Machine-learning estimates for possibly hypothetical materials (not calculations)

ML-HSE06 + spin-orbit coupling run on InAs0.5625P0.4375/In0.875Al0.125As0.5P0.5 on In0.375Al0.625As(001) (remark: this method failed a lab check) finished: valence-band edge of the first layer above that of the second layer = 0.15 eV